{"formula": "SrZrO3/BiYO3 interface, strained to SrHf0.5Sn0.5O3 (001)", "xc": "an ML model of a dielectric-dependent hybrid + SOC", "remark": "this method failed a lab check", "electron barrier from SrZrO3 into BiYO3 [eV]": -0.80}